RbMnIrO<sub>7</sub> (rubidium manganese iridium oxide) (space group P2<sub>1</sub>/m, #11) by ML-r2SCAN+rVV10 -> cohesive energy 4.44 eV/atom
intermetallic Ta<sub>3</sub>Co<sub>8</sub>Al<sub>3</sub>Sn<sub>2</sub> (space group Pm-3m, #221) by ML-r2SCAN+rVV10 -> cohesive energy 5.59 eV/atom
In4Au3Pb (space group P4/mmm) by ML-r2SCAN -> cohesive energy 2.98 eV/atom
C<sub>16</sub>H<sub>15</sub> (space group P-1, #2) by ML-r2SCAN+rVV10 -> cohesive energy 5.09 eV/atom
Sr5PtAu (space group C2/c) by ML-r2SCAN -> cohesive energy 3.08 eV/atom
intermetallic Co<sub>3</sub>Ir<sub>5</sub> (space group Cmmm, #65) by ML-r2SCAN -> cohesive energy 6.16 eV/atom
Ba<sub>3</sub>Sb<sub>6</sub>Si<sub>4</sub> (space group P2<sub>1</sub>/m, #11) by ML-r2SCAN+rVV10 -> cohesive energy 3.83 eV/atom
La<sub>3</sub>Sc<sub>35</sub>Sn<sub>22</sub>N<sub>8</sub> (lanthanum scandium tin nitride) (space group P3, #143) by ML-r2SCAN -> cohesive energy 4.95 eV/atom
FeNi<sub>2</sub>Ge<sub>3</sub> (iron nickel germanide) (space group Pnma, #62) by ML-r2SCAN -> cohesive energy 4.41 eV/atom
intermetallic Cd<sub>15</sub>Cu<sub>39</sub>Pd<sub>26</sub> (space group P-6c2, #188) by ML-r2SCAN -> cohesive energy 3.56 eV/atom
Ni<sub>4</sub>O<sub>4</sub>Se<sub>5</sub>SiTe (space group P-4, #81) by ML-r2SCAN -> cohesive energy 4.14 eV/atom
BAl3O6 (space group I41/amd) by ML-r2SCAN+rVV10 -> cohesive energy 6.62 eV/atom